Crystal & Space group & Method & Shear modulus [GPa] \\
\hline
Ni6ZnGe & #187 & ML-r2SCAN & 76 \\
Ca2IrCuN & #123 & ML-r2SCAN & 46.5 \\